ML estimates for known or invented materials (not first-principles results).

| compound | symmetry | case | theory | remark | result |
|---|---|---|---|---|---|
| Ca<sub>5</sub>Ge<sub>2</sub>P | I4/mcm, #140 | paired Ca-on-Ge and Ge-on-Ca antisites, charge: 0 | ML-r2SCAN | - | antisite pair formation energy (nearby sites) 4.05 eV |
| GaAsSb (Sb fraction 0.3125)–In<sub>0.25</sub>Al<sub>0.75</sub>As<sub>0.25</sub>Sb<sub>0.75</sub> heterointerface, strained to In<sub>0.375</sub>Al<sub>0.625</sub>As (001) | - | - | ML-HSE06 with spin–orbit coupling | this method failed a lab check | VBO (GaAs<sub>0.6875</sub>Sb<sub>0.3125</sub> − In<sub>0.25</sub>Al<sub>0.75</sub>As<sub>0.25</sub>Sb<sub>0.75</sub>) -0.18 eV |
| Zr<sub>2</sub>PON | I-43m, #217 | - | ML-HSE06 | - | predicted band gap E<sub>g</sub> 0.83 eV |
| amorphous silicon-carbon-hydrogen (41 at.% Si, 20 at.% C and 39 at.% H, density 2.187 g/cm³) | - | - | ML-r2SCAN | a learned potential made the glass | zero-frequency dielectric constant 9.7 |